Estimated by a model fitted to DFT

[surrogate r2SCAN] ZnTe, Ru interstitial, q = 0, zinc-blende: diffusion barrier = 0.91 eV
[estimated r2SCAN] BAs, Br interstitial [-1], zinc-blende: migration barrier = 1.73 eV
[ML-predicted HSE06] Y3Al5O12, interstitially diffusing Nb with charge +2, garnet: migration barrier = 1.34 eV
[ML-estimated r2SCAN] ZrO2, Fe(i)(+2), tetragonal: diffusion barrier = 2.14 eV
[ML-r2SCAN] InP (F-43m), Nb in interstitial configuration with charge +4, zinc-blende: activation energy for migration = 2.09 eV
[ML-predicted r2SCAN] TiN (Fm-3m), K on the N site paired with a N vacancy, rock-salt: migration barrier = 3.25 eV
[ML-estimated r2SCAN] ZnSe, S_i^0, zinc-blende: migration enthalpy = 0.66 eV
[ML-predicted HSE06] YF3 (Pnma), interstitial B atom, q = -1, orthorhombic: hopping barrier for long-range diffusion = 1.11 eV
[ML-r2SCAN] Y2O3 (Ia-3), O-site As with an adjacent O vacancy [-1], bixbyite: rate-limiting migration barrier = 2.96 eV
[surrogate r2SCAN] zinc-blende CdTe, Br on interstitial sites [+3]: hopping barrier for long-range diffusion = 0.95 eV
[ML-estimated r2SCAN] zinc-blende GaSb, +1 state of W_Ga + V_Ga complex: kinetic barrier to long-range diffusion = 1.9 eV
[ML-estimated r2SCAN] WS2 (P63/mmc), +2 state of interstitially diffusing Be, bulk 2H: migration barrier = 0.65 eV